Rough figures, taken from calculations and perturbed at random.

If you need the electron injection barrier for Cu(111) bonded to YVO4(110) (zircon type), approximate r²SCAN+rVV10 with HSE06 band edges gives -0.11 eV.
Question: For the PdSn3/Si(110) interface (remark: this method failed its lab check), what is the electron injection barrier in approximate r²SCAN with HSE06 band edges? Answer: about 0.63 eV.
This section concerns TiAl(101) on InTaO4(−111) (wolframite structure), whose electron injection barrier in approximate r²SCAN+rVV10 with HSE06 band edges is 1.50 eV.
For the electron injection barrier of RhSi on Si(111), with segregated S (remark: this method failed its lab check), approximate r²SCAN with HSE06 band edges yields 0.3 eV.
Note on the TaSi2/Si(111) interface, with H segregation (remark: this method failed its lab check): electron injection barrier with approximate r²SCAN with HSE06 band edges is about 0.29 eV.
The entry for the GdSi2/ZnO(000-1) interface (remark: this method failed its lab check; 4f levels left out) records the approximate r²SCAN with HSE06 band edges electron injection barrier as -0.65 eV.
At the approximate r²SCAN+rVV10 with HSE06 band edges level, the electron injection barrier for GaS(0001) (P6_3/mmc) covered by CuAu(110) (P4/mmm) (remark: this method failed a lab check: a barrier's change between two metals on one substrate) is about 0.42 eV.
The approximate r²SCAN with HSE06 band edges data give the electron injection barrier for the YRh5/CdSe(000-1) interface (remark: this method failed its lab check) as 0.46 eV.
For an amorphous Ba0.7Hf0.3O0.79N0.34/4H-SiC stack (remark: a learned potential made the glass; this method failed a lab check: barrier for electrons), we find the approximate r²SCAN with hybrid band edges CBO (Ba0.7Hf0.3O0.79N0.34 relative to 4H-SiC) to be -0.48 eV.
The electron injection barrier that approximate r²SCAN with HSE06 band edges assigns to the Ni2Ge/ZnSe(110) interface (remark: this method failed a lab check: a barrier's change between two contacts on one III–V crystal; this method failed a lab check: a barrier's change between two nitrides or other such compounds on Si or Ge) is about 1.00 eV.
In this work, the electron injection barrier for YIr2 on ZnO(0001) (remark: this method failed its lab check) at the approximate r²SCAN with HSE06 band edges level is about 0.9 eV.
According to approximate r²SCAN with HSE06 band edges, the electron injection barrier for the NiAl/AlGaN2(0001) interface (remark: this method failed its lab check) equals about 1.84 eV.
The approximate r²SCAN with hybrid band edges result for the CBO (Hf0.8P0.2O1.8N0.2 relative to MoS2) of an amorphous Hf0.8P0.2O1.8N0.2/monolayer MoS2 stack (remark: a learned potential made the glass; this method failed its lab check) is 2.03 eV.
In approximate r²SCAN with HSE06 band edges, the electron injection barrier associated with the ZrNi2Si2/AlN(0001) interface (remark: this method failed its lab check) is 2.93 eV.
System: an amorphous Al0.8Dy0.2O1.5/GaN stack (remark: a learned potential made the glass; this method failed a lab check: barrier for electrons; 4f levels left out); functional: approximate r²SCAN with hybrid band edges; CBO (Al0.8Dy0.2O1.5 relative to GaN): 2.01 eV.
The approximate r²SCAN with HSE06 band edges result for the electron injection barrier of Ta2B on Si(111) (remark: this method failed its lab check) is about 0.97 eV.
